rhombohedral Na4OsH6 (R-3c) | ML-HSE06 | electronic permittivity: 3.38
monoclinic Cs2AgPaO4 (P2/m) | ML-r2SCAN+rVV10 | electron effective mass: 1.55 electron masses
hexagonal Re (10-10)/orthorhombic AlO2H (100) interface | ML-r2SCAN+rVV10 with HSE06 band edges (remark: this method failed a lab check) | electron barrier: 3.15 eV
hexagonal VIrAl2 (P6_3/mcm) | ML-r2SCAN | plasma frequency: 3.49 eV
amorphous Si18Ge9Sb4Te69 | ML-r2SCAN+rVV10 (remark: a learned potential made the glass) | Young's modulus: 17.9 GPa
Ti3SiC2 on a BP (001) substrate | ML-r2SCAN | interface energy: -0.27 J/m²
tetragonal ScZr4Co5 (P4/mmm) | ML-HSE06 | predicted band gap: 0.00 eV
monoclinic Ca2O2(O2) (C2/m), (20-1) surface | ML-r2SCAN | surface energy: 0.53 J/m²
amorphous Se0.43Sb0.31As0.18Si0.08 | ML-HSE06 (remark: a learned potential made the glass) | predicted gap without tail states: 1.79 eV
monoclinic K6Ba3Li3Br5Cl10 (P2_1/c) | ML-HSE06 | predicted band gap: 6.12 eV
Os(0001) on MoSi2(001) (molybdenum disilicide structure) | ML-r2SCAN+rVV10 (remark: this method failed a lab check) | work of separation: 4.83 J/m²
tetragonal BaKSeF (P4/nmm), antisite F on the Se sublattice, in the growth limit that most favours this defect | ML-r2SCAN with HSE06 band edges (remark: further charges may be stable) | formation energy with Fermi level in mid gap: 0.12 eV
orthorhombic Rb2Sr2TlSiF11 (Pnma) | ML-HSE06 | electronic permittivity: 2.22
monoclinic AsS4(11-1) (C2/c), from the bulk band edges | ML-HSE06 | ionization energy: 6.04 eV
VOBr2 (2L) | ML-r2SCAN+rVV10 (remark: this method failed a lab check) | work of separation: 0.235 J/m²
rock-salt ThSe (100)/cubic LaN (100) interface | ML-r2SCAN+rVV10 with HSE06 band edges (remark: this method failed a lab check) | electron barrier: -0.65 eV
orthorhombic Y3GaO6 (Cmc2_1) | ML-r2SCAN0 (remark: without LO-TO splitting) | highest zone-center phonon: 695 cm⁻¹
C15b MgCu4Sn | ML-r2SCAN (remark: without LO-TO splitting) | highest zone-center phonon: 294 cm⁻¹
tetragonal AlPt3(112) (I4/mmm) | ML-RPBE | adsorption energy of CO by RPBE: -1.60 eV
pyrite-type PdAs2 (100) deposited on cubic ZnGa2O4 (110) | ML-r2SCAN+rVV10 (remark: this method failed a lab check) | work of separation: 1.07 J/m²
orthorhombic Sn2HfSe4(010) (Pbca) | ML-r2SCAN+rVV10 | ionization energy: 5.01 eV
amorphous Se0.81Sb0.09Ge0.05Te0.05 | ML-HSE06 (remark: a learned potential made the glass) | predicted gap without tail states: 1.85 eV
tetragonal Pt4CuZn5(210) (P4/mmm) | ML-r2SCAN | work function: 4.59 eV
Cd2Zr2As3P (C2) | ML-HSE06 with spin-orbit coupling where it matters, averaged at 300 K, over all directions | mean hole mass in HSE06: 0.45 mₑ